At the ML-r2SCAN meta-GGA level, orthorhombic ZrTiSnO<sub>6</sub> (Pna2<sub>1</sub>) (remark: without LO-TO splitting) shows a highest Γ-point phonon frequency of 790 cm^-1.
According to ML-r2SCAN+rVV10, orthorhombic Rb<sub>4</sub>Ba<sub>2</sub>SiAs<sub>8</sub> (Pmma) (remark: without LO-TO splitting) has a highest Γ-point phonon frequency of 381 cm^-1.
At the ML-r2SCAN+rVV10 level, orthorhombic Sr<sub>3</sub>AlAs<sub>3</sub> (Cmce) (remark: without LO-TO splitting) shows a highest Γ-point phonon frequency of 362 cm^-1.
According to ML-r2SCAN meta-GGA, cubic RhZn<sub>3</sub> (Pm-3m) (remark: without LO-TO splitting) has a highest Γ-point phonon frequency of 221 cm^-1.
At the ML-r2SCAN+rVV10 level, orthorhombic HoAuSe<sub>2</sub> (Pmn2<sub>1</sub>) (remark: without LO-TO splitting) shows a highest Γ-point phonon frequency of 221 cm^-1.
According to ML-r2SCAN meta-GGA, Sc2Nb3Si4 (Pnma) (remark: without LO-TO splitting) has a highest Γ-point phonon frequency of 449 cm^-1.
According to ML-r2SCAN meta-GGA, triclinic Tm<sub>4</sub>H<sub>7</sub>Br<sub>4</sub>O<sub>8</sub>F (P1) (remark: without LO-TO splitting) has a highest Γ-point phonon frequency of 3775 cm^-1.
At the ML-HSE06 hybrid DFT level, monoclinic Ca<sub>2</sub>HfGeTe<sub>6</sub> (P2<sub>1</sub>/c) (remark: without LO-TO splitting) shows a highest Γ-point phonon frequency of 222 cm^-1.
At the ML-r2SCAN meta-GGA level, Ba2P6H3PdO13 (P212121) (remark: without LO-TO splitting) shows a highest Γ-point phonon frequency of 2671 cm^-1.
According to ML-r2SCAN+U, triclinic Nb<sub>4</sub>GeO<sub>12</sub> (P1) (remark: without LO-TO splitting) has a highest Γ-point phonon frequency of 960 cm^-1.
At the ML-r2SCAN+U level, orthorhombic Li<sub>8</sub>UW<sub>2</sub>O<sub>13</sub> (Pnn2) (remark: without LO-TO splitting) shows a highest Γ-point phonon frequency of 888 cm^-1.
At the ML-r2SCAN meta-GGA level, monoclinic CuGe<sub>2</sub>O<sub>5</sub> (C2/c) (remark: without LO-TO splitting) shows a highest Γ-point phonon frequency of 862 cm^-1.
According to ML-r2SCANh, monoclinic CsUO<sub>3</sub>Cl (P2<sub>1</sub>/m) (remark: without LO-TO splitting) has a highest Γ-point phonon frequency of 856 cm^-1.
At the ML-r2SCAN meta-GGA level, cubic ThNiTi (F-43m) (remark: without LO-TO splitting) shows a highest Γ-point phonon frequency of 192 cm^-1.
According to ML-r2SCAN meta-GGA, trigonal TlSb(AsO<sub>4</sub>)<sub>2</sub> (P-3) (remark: without LO-TO splitting) has a highest Γ-point phonon frequency of 975 cm^-1.
At the ML-r2SCAN meta-GGA level, TiZn5PdPt3 (P4/mmm) (remark: without LO-TO splitting) shows a highest Γ-point phonon frequency of 255 cm^-1.
At the ML-r2SCAN+rVV10 level, orthorhombic BaLaAgSe<sub>2</sub>S (Cmcm) (remark: without LO-TO splitting) shows a highest Γ-point phonon frequency of 241 cm^-1.
At the ML-r2SCAN+rVV10 level, orthorhombic Sr<sub>3</sub>LaY<sub>3</sub>Te<sub>8</sub> (Amm2) (remark: without LO-TO splitting) shows a highest Γ-point phonon frequency of 169 cm^-1.
According to ML-r2SCAN meta-GGA, cubic Ca<sub>3</sub>GeO (Pm-3m) (remark: without LO-TO splitting) has a highest Γ-point phonon frequency of 341 cm^-1.
At the ML-r2SCAN meta-GGA level, Ba2SrCaSn4O12 (P-1) (remark: without LO-TO splitting) shows a highest Γ-point phonon frequency of 716 cm^-1.
At the ML-r2SCAN meta-GGA level, tetragonal LiAgO (I4/mmm) (remark: without LO-TO splitting) shows a highest Γ-point phonon frequency of 579 cm^-1.
According to ML-r2SCAN+rVV10, CaAs2Se4 (R-3m) (remark: without LO-TO splitting) has a highest Γ-point phonon frequency of 263 cm^-1.
At the ML-r2SCAN meta-GGA level, cubic TaMnCoAl (F-43m) (remark: without LO-TO splitting) shows a highest Γ-point phonon frequency of 354 cm^-1.
According to ML-r2SCAN+U, monoclinic Ca<sub>2</sub>MnSbO<sub>6</sub> (P2<sub>1</sub>/m) (remark: without LO-TO splitting) has a highest Γ-point phonon frequency of 750 cm^-1.